compound, symmetry, case, functional, remark, result
orthorhombic Y3H19C26NO23, Imm2, -, ML-HSE06, -, predicted Eg 3.35 eV
monoclinic Ba4PtZr3O12, Cm, -, ML-HSE06, -, high-frequency relative permittivity 4.43
monoclinic MoZn, C2/m, (100) face, ML-r²SCAN, -, vacuum work function 4.35 eV
Pt(001) on Li2SiO3(100) (lithium metasilicate structure), -, -, ML-r²SCAN+rVV10 with HSE06 band edges, -, electron injection barrier 3.98 eV
tetragonal AgGaTe2, I-42d, "diffusion of interstitial Ag, ion charge: 1, path: the easiest", ML-HSE06 on a learned potential's paths, -, migration barrier 0.14 eV
amorphous HfO2 with a largely disordered NbTl overlayer, -, -, ML-r²SCAN, a learned potential made the glass; this method failed a lab check, "Φm,eff 3.90 eV"
Mg2Er–Ga2AsSb (001) interface, -, -, ML-r²SCAN with HSE06 band edges, this method failed a lab check; 4f levels left out, electron injection barrier -0.16 eV
trigonal Ra2Al2In5AsSe11, P3, N replacing In (N_{In}), ML-HSE06, further charges may be stable, (−1/0) thermodynamic transition level above the valence band edge 1.39 eV
orthorhombic KAg2TaS4, Ama2, (010) face, ML-r²SCAN+rVV10, -, valence band maximum below the vacuum level 5.31 eV
orthorhombic Y2Mg3Co2B6Ir3, Imm2, -, ML-r²SCAN, -, Drude plasma energy ħΩ_p 2.91 eV
a-Al51H22N21P6 (density 1.759 g/cm³), -, -, ML-r²SCAN+rVV10, a learned potential made the glass, Young's modulus E 81 GPa
ZrSnSi2O7, C2, "Sn vacancy, in the growth that favours it most", ML-r²SCAN with HSE06 band edges, further charges may be stable, formation energy with the Fermi level at midgap -0.33 eV
orthorhombic TaOBr3, P212121, -, ML-r²SCAN, -, effective mass of electrons 3.8 m0
Ni2HfO4, I-4m2, -, ML-r²SCAN+U and HSE06, -, high-frequency relative permittivity 4.27
amorphous B46Ni34Sc20, -, -, ML-r²SCAN, a learned potential made the glass, mass density ρm 5.50 g/cm3
P-6m2 MoP(0001) on P4/mmm FePd(101), -, -, ML-r²SCAN+rVV10, this method failed a lab check, interfacial work of separation 4.51 J/m²
Fm-3m Li2O(111) on Cmcm NiB(111), -, -, ML-r²SCAN+rVV10, this method failed a lab check, interfacial work of separation 0.99 J/m²
monoclinic SnGe5Si, C2, (20-3) face, ML-RPBE, -, RPBE-calculated carbon adsorption energy ΔE_C* 3.29 eV
orthorhombic LaBiS, Pnma, (100) face, ML-r²SCAN, -, valence band maximum below the vacuum level 4.70 eV
2L-MoSe3, -, -, ML-r²SCAN+rVV10, this method failed a lab check, work of adhesion 0.336 J/m²
monoclinic Pd3Pt2Sn2, C2/m, -, ML-r²SCAN, -, bulk modulus K 165 GPa
tetragonal GeO2, P42/mnm, F replacing O (F_{O}), ML-HSE06, further charges may be stable, (0/+1) thermodynamic transition level above the valence band edge 3.78 eV
C36H30Ge2O2, P-1, -, ML-r²SCAN+rVV10, -, predicted Eg 2.45 eV
a-B2O3-SiO2-Al2O3-ZrO2 (molar ratio 40.3:35.7:14.7:9.3), -, -, ML-r²SCAN, a learned potential made the glass, dielectric constant κ (static) 4.70
In0.8125Ga0.1875As/Al0.0625Ga0.9375As0.75Sb0.25 on InAs(001), -, -, ML-HSE06 + SOC, this method failed a lab check, barrier height for holes going from In0.8125Ga0.1875As to Al0.0625Ga0.9375As0.75Sb0.25 -0.35 eV
monoclinic TiPd2Al3, Cm, -, ML-HSE06, -, predicted Eg 0.00 eV
trigonal Mg4Zr8Al4InN3, P31m, -, ML-r²SCAN, -, shear modulus μ 69 GPa
BaSi–ZnO (0001) interface, -, -, ML-r²SCAN with HSE06 band edges, this method failed a lab check, electron injection barrier -0.77 eV
monoclinic Rb9YPo2GeSe5, Cc, -, ML-r²SCAN+rVV10, -, effective hole mass 7.7 m0
cubic AlP, F-43m, Si replacing Al (Si_{Al}), "an ML model of the study of a defect (r²SCAN, against HSE06's band edges)", further charges may be stable, ΔEf of the defect at midgap under optimal growth conditions for its formation -0.12 eV
tetragonal ScZrNi4Al2, P4/mmm, -, ML-r²SCAN, -, predicted Eg 0.00 eV
monoclinic Gd2NiPtO6, P21/c, -, ML-DD-r²SCANH, -, predicted Eg 3.61 eV